Machine-learning estimates, not calculations

[estimated r2SCAN+rVV10] Ta₂C (0001)/AuBr (001) (remark: this method failed a lab check: work of separation): interfacial work of separation = 1.82 J/m²
[estimated r2SCAN+rVV10] ZnSiN₂ (010)/CaMoO₄ (001): interfacial work of separation = 2.01 J/m²
[estimated r2SCAN+rVV10] SrAl₄O₇ (001)/AgInTe₂ (110): interfacial work of separation = 0.95 J/m²
[estimated r2SCAN+rVV10] CuTe (001)/TlAgTe (101) (remark: this method failed a lab check: work of separation): interfacial work of separation = 0.31 J/m²